Machine-learning estimates, not calculations

| crystal | case | theory | binding energy (positive if they attract) (Mg_Hf(-2) + Li_i(+1) → Mg_Hf–Li_i(-1)) [eV] |
|---|---|---|---|
| ferroelectric orthorhombic HfO₂ | defect pair of the lithium interstitial and a magnesium dopant on a hafnium site | ML-DFT-HSE06 | 1.04 |